Rough figures, taken from calculations and perturbed at random.

For a defect pair of a C dopant on a N site and a Sc dopant on an Al site in w-aluminum nitride, the relative energy of the most stable configuration found at 3.64 Å separation (q = -1, closest pair set to zero) at the approximate DFT (r2SCAN) level of theory is about -0.2 eV.
For Mg on Hf's site next to Si on Hf's site in HfZrO4 (Pc, an ordered alloy) (remark: some electrons of Mg_Hf–Si_Hf(-4) may be the host's own; Mg_Hf–Si_Hf(-4) may not be converged), the metastable (−3/−4) CTL below the CBM at the approximate hybrid DFT (HSE06) level of theory is about 0.47 eV.
Our approximate DFT (r2SCAN) estimate of the transfer energy from bulk Ge to bulk Si$_{0.5}$Ge$_{0.5}$ for the Si$_{0.5}$Ge$_{0.5}$/Ge(001) heterojunction with an interfacial Ge or Si atom replaced by Bi (areal density 1.55 × 10¹⁴ cm⁻²) (remark: the alloy is an ordered stand-in) is -0.08 eV.
For the E$_{F}$ − E$_{v}$ at the interface for monolayer PdSe2 on Al(111) (remark: the sheet didn't stay whole; this method failed a lab check: a barrier's change between two contacts, against spectra), the approximate r2SCAN+rVV10 with HSE06 band edges value is 1.61 eV.
The approximate DFT (r2SCAN) value of the (−2/−3) CTL above the VBM for a defect pair of a La dopant on a Hf site and Si on the Hf site in hafnon (hafnium orthosilicate) is 5.1 eV.
